Approximate values from a learned model for real and hypothetical materials (not simulated directly):

With ML-DFT (r2SCAN), we obtain for amorphous Si80P13Bi5Al2 oxynitride with 40% N (remark: a learned potential made the glass) a static dielectric constant ε_0 of 6.3.

With ML-DFT (r2SCAN), we obtain for Si₀.₅₅P₀.₂₄Ti₀.₁₅B₀.₀₆O₂.₀₉ glass (remark: a learned potential made the glass) a static dielectric constant ε_0 of 5.2.

With ML-DFT (r2SCAN), we obtain for Hf₀.₅₄Si₀.₃₂Ca₀.₁₄O₁.₈₆ glass (remark: a learned potential made the glass) a static dielectric constant ε_0 of 12.

Calculations on Si₀.₆₉B₀.₂₃Zn₀.₀₈O₁.₈₀₅ glass with ML-DFT (r2SCAN) (remark: a learned potential made the glass) yield a static dielectric constant ε_0 of 4.1.

Calculations on Mg₀.₄₃Sn₀.₃₃Al₀.₂₄O₁.₄₅ glass with ML-DFT (r2SCAN) (remark: a learned potential made the glass) yield a static dielectric constant ε_0 of 12.

Calculations on Hf₀.₄₆Ta₀.₄₃Ba₀.₁₁O₂.₁₀₅ glass with ML-DFT (r2SCAN) (remark: a learned potential made the glass) yield a static dielectric constant ε_0 of 18.

With ML-DFT (r2SCAN), we obtain for As₁₁S₂₁Si₁₉Te₄₉ glass (remark: a learned potential made the glass) a static dielectric constant ε_0 of 13.

With ML-DFT (r2SCAN), we obtain for Zr₀.₉₂Ti₀.₀₈O₂ glass (remark: a learned potential made the glass) a static dielectric constant ε_0 of 24.

With ML-DFT (r2SCAN), we obtain for As₂₄Nb₁₆Sb₃₂Te₂₈ glass (remark: a learned potential made the glass) a static dielectric constant ε_0 of 31.

Calculations on amorphous Al92Si8 oxide with ML-DFT (r2SCAN) (remark: a learned potential made the glass) yield a static dielectric constant ε_0 of 8.

Calculations on In₀.₄₂Sn₀.₄₁Mg₀.₁₇O₁.₆₂ glass with ML-DFT (r2SCAN) (remark: a learned potential made the glass) yield a static dielectric constant ε_0 of 15.

With ML-DFT (r2SCAN), we obtain for Al₀.₈₆Si₀.₁₄OxNy glass (N/(N+O) = 0.31) (remark: a learned potential made the glass) a static dielectric constant ε_0 of 9.